crystal	space group	case	theory	remark	result
Nb₃Bi₂As₃O₁₈	Pc	-	ML-r²SCAN	-	mean lattice thermal conductivity with one isotope of each element at 300 K by the Boltzmann equation in r2SCAN 1.55 W/(m K)
IrSi/β-Ga₂O₃ (2̄01) stack	-	-	ML-r²SCAN	-	interface energy 0.62 J/m²
amorphous 55CaO–32ZrO₂–13GeO₂ (mol%)	-	-	ML-r²SCAN	a learned potential made the glass	static dielectric constant 15.5
Ca2Mg3Ga2	C2/m	(100) surface	ML-BEEF-vdW, on RPBE's structures	-	adsorption energy of O by BEEF-vdW -2.29 eV
Ca2LaZn9In3	I4/mmm	(112) surface	ML-RPBE	-	adsorption energy of CH3 by RPBE 0.71 eV
NaWO2(PO4)	P21/c	(11-3) surface, from the bulk band edges	ML-HSE06	-	ionization energy 9.20 eV
amorphous 37Ta₂O₅–32.9SiO₂–30.1GeO₂ (mol%)	-	-	ML-r2SCAN with HSE06's shift	a learned potential made the glass; this method failed a lab check	predicted Tauc gap 5.03 eV
RaCa₂F₆	I4/mmm	interstitial Ba (Baᵢ), optimal growth conditions for forming the defect	ML-r2SCAN with HSE06 band edges	further charges may be stable	formation energy with Fermi level in mid gap -0.72 eV
K₃NaFe₂O₈	C2/c	(001) surface plane	an ML model of the study of adsorption in HSE06 (starting from r2SCAN+rVV10's structures)	-	adsorption energy of O by HSE06 3.34 eV
AlCl3	C2/m	-	ML-r2SCAN and r2SCAN+rVV10	-	static dielectric constant 5.02
BaCaO₂	Cmce	-	ML-r²SCAN	-	bulk modulus 78 GPa
amorphous SiO2/HfO2 with an oxide layer of 50% Mg and 50% Y, at 3.6×10¹⁴ cations/cm²	-	-	ML-r²SCAN	a learned potential made the glass; this method failed a lab check; the HfO2 is largely crystalline	threshold shift -0.371 V